Surrogate-model predictions for possibly hypothetical materials

[ML-r²SCAN] ScAuAs₂O₈ [P1]: maximum longitudinal piezoelectric modulus e = 0.5 C/m²
[ML-r²SCAN] RbMgV3O9 [P-6c2]: maximum longitudinal piezoelectric modulus e = 0.1 C/m²